Rough figures, taken from calculations and perturbed at random.

Entry for the (N$_\text{O}$–C$_\text{O}$) defect complex in HZO (Pc, monoclinic, ordered mixed crystal) (remark: a level of C_O–N_O may be missing): approximate HSE06 metastable (4+/3+) defect level above the top of the valence band = about 1.41 eV.
In the approximate r2SCAN description of a vacancy of O next to a vacancy of O in HfZrO4 (Pc, an ordered alloy), the metastable (3+/2+) defect level above the top of the valence band is about 2.3 eV.
Our approximate HSE06 estimate of the metastable (+/0) defect level above the top of the valence band for the (H$_\text{i}$–Si$_\text{Hf}$) defect complex in ferroelectric orthorhombic hafnium oxide is about 4.8 eV.
In approximate HSE06, the metastable (+/0) defect level above the top of the valence band associated with the (O$_\text{i}$–Al$_\text{Y}$) defect complex in cubic yttrium oxide is 1.55 eV.
For reference, the approximate HSE06 metastable (6+/5+) defect level above the top of the valence band for the (N$_\text{O}$–Mo$_\text{In}$) defect complex in cubic indium oxide is 0.66 eV.
